Compound; Space group; System; Functional; Remark; Result
SbO(AsO4); C2/c; -; ML-DFT (r2SCAN); -; κ_L (avg., isotopically pure, 300 K, r2SCAN-BTE) 8 W/(m K)
CaFe₂Mo₄O₁₂; No. 10; -; ML-r2SCAN+U; without LO-TO splitting; highest phonon wavenumber at q = 0 (without LO–TO splitting) 771 cm-1
Zr5NiSn3; I4/mmm; Ni and Sn on each other's sites, charge: 0; ML-DFT (r2SCAN); -; swap energy ΔE_swap for two nearby atoms 1.6 eV
C₉H₁₂NaNO₃; No. 2; -; ML-r2SCAN+rVV10; -; average electron effective mass 7 m0